These calculated values have been blurred a little, so none is exact.

Approximate r²SCAN+rVV10 with HSE06 band edges puts the VBO (CaSe − Ag2SO4) for CaSe(100) grown on Ag2SO4(001) at about 0.8 eV.
System: InGaN2(110) [wurtzite (10-10)] grown on MgF2(101); functional: approximate r²SCAN+rVV10 with HSE06 band edges; VBO (InGaN2 − MgF2): 4.2 eV.
System: AlGaAs2(100) [zincblende (110)] grown on Ca3VN3(001); functional: approximate r²SCAN+rVV10 with HSE06 band edges; VBO (AlGaAs2 − Ca3VN3): about 0.53 eV.
Q: What is the approximate r²SCAN+rVV10 with HSE06 band edges VBO (FeSe2 − Ge3N4) for FeSe2(101) grown on Ge3N4(10-10)? A: -0.47 eV.
According to approximate r²SCAN+rVV10 with HSE06 band edges, the VBO (RuAl2 − YPtSb) for Fddd RuAl2(111) on F-43m YPtSb(110) equals 0.31 eV.
Approximate r²SCAN+rVV10 with HSE06 band edges | YNbO4(010) grown on cubic C(110) | VBO (YNbO4 − C) | -2.53 eV
Note on P4/nmm NdOBr(001) on F-43m AlSb(100) (remark: 4f levels left out): VBO (NdOBr − AlSb) with approximate r²SCAN+rVV10 with HSE06 band edges is -2.4 eV.
The VBO (AgGaS2 − AuBr) for I-42d AgGaS2(101) on P42/ncm AuBr(001), according to approximate r²SCAN+rVV10 with HSE06 band edges, is about -0.36 eV.
In the case of Bi2SiO5(100) grown on PtP2(110), the VBO (Bi2SiO5 − PtP2) from approximate r²SCAN+rVV10 with HSE06 band edges is -2.5 eV.
System: Ba3In2O6(001) grown on MnTe(10-10); functional: approximate r²SCAN+rVV10 with HSE06 band edges; VBO (Ba3In2O6 − MnTe): about -0.06 eV.
Approximate r²SCAN+rVV10 with HSE06 band edges predicts the VBO (BaZnO2 − MoTe2) for BaZnO2(0001) grown on hexagonal MoTe2(0001) to be -0.7 eV.
